Output of a DFT surrogate for materials that may not exist.

Task: estimate the ML-r2SCAN+rVV10 result for Pt$_{2}$VS$_{6}$ (Fddd).
Answer: Fermi-level DOS including spin-orbit effects 0.25 per eV per atom

Task: estimate the ML-r2SCAN+rVV10 result for BaSnPo$_{2}$F (P4/nmm).
Answer: Fermi-level DOS including spin-orbit effects 0.24 per eV per atom